Rough figures, taken from calculations and perturbed at random

wurtzite AlN, substitutional Mg on the Al site adjacent to one S atom in place of a host N atom / approximate HSE06 / charge-conserving binding energy for Mg_Al(0) + S_N(+1) → Mg_Al–S_N(+1) 0.12 eV